Rough figures, taken from calculations and perturbed at random

Within approximate HSE06, the S-on-Si substitution adjacent to substitutional Sb on the Si site in diamond cubic Si [Fd-3m] is found to have a ε(+1/0) above the valence band maximum of 0.95 eV.

Within approximate HSE06, a F interstitial paired with a F_i interstitial in crystalline InGaZnO4, with Ga and Zn ordered in rows is found to have a ε(0/-2) referenced to the valence band edge of 1.54 eV.

Within approximate HSE06, one C atom in place of a host Si atom adjacent to C on the Si sublattice in 3C-SiC [F-43m] is found to have a binding energy (positive if they attract) (C_Si(0) + C_Si(0) → C_Si–C_Si(0)) of 0.04 eV.

Within approximate HSE06, Ba on Hf's site in monoclinic HfO2 (remark: the host may rearrange around Ba_Hf(+1); a lower state of Ba_Hf(+1) may be missing; the host may rearrange around Ba_Hf(0)) is found to have a +1/0 level, VBM-referenced of 0.88 eV.

Within approximate r2SCAN, Ga(Al) diffusing via V(Al) carrying total charge -3 in wurtzite AlN is found to have a hopping barrier for long-range diffusion (within the (0 0 1) plane) of 2.46 eV.

Within approximate HSE06, aluminum migration by the interstitial mechanism in C [Fd-3m] (diamond-cubic, charge +1) is found to have an activation energy for migration (in all three dimensions) of 0.9 eV.

Within approximate r2SCAN, Cu_int carrying total charge +1 in YF3 [Pnma] (orthorhombic) is found to have a kinetic barrier to long-range diffusion (along [0 1 0]) of 1.13 eV.

Within approximate HSE06, the H_i defect immediately neighbouring Be substituting for Al in zinc-blende AlAs [F-43m] (remark: Be_Al–H_i(-2) is lower with its parts further apart) is found to have a binding energy with the Fermi level at the conduction band's bottom of -0.49 eV.

Sc on the Zr site paired with a V_O vacancy in monoclinic ZrO2 was studied in approximate HSE06, where its +1/0 thermodynamic level (from VBM) equals 3.27 eV.

Within approximate HSE06, As at a Ge site paired with a C_Ge substitution in germanium is found to have a binding energy, neutral complex from neutral partners of -0.41 eV.

Mg at a site normally held by Al next to Mg substituting for Al in θ-Al2O3 was studied in approximate HSE06, where its transition level for 0/-1 relative to the VBM equals 0.41 eV.

Ag at a site normally held by Zn immediately neighbouring S occupying one O site in wurtzite ZnO was studied in approximate HSE06, where its transition level below conduction band (+3/0) equals 2.33 eV.

Within approximate r2SCAN, the -5 state of In substituting Ti and migrating via a Ti vacancy in rutile TiO2 (remark: The guest and the vacancy have formal charges of one sign, so they may repel, and be kept together only by the definition) is found to have a migration barrier (in all three dimensions) of 1.45 eV.

Within approximate HSE06, a C atom occupying a N site next to the N vacancy in β-Si3N4 [P63/m] is found to have a pair binding energy at total charge +2 of 0.32 eV.

The Hf_Ge-Si_Ge pair in quartz-type GeO2 was studied in approximate HSE06, where its pair binding energy at total charge 0 equals -0.08 eV.

Within approximate HSE06, the 0 state of Ge_i in La2O3 (hexagonal) (remark: The lowest form's or the saddle's largest moves, in the smaller cell and then in HSE06, add up to over 0.8 Å, so HSE06's value is less sure) is found to have a long-range migration barrier (within the (0 0 1) plane) of 0.97 eV.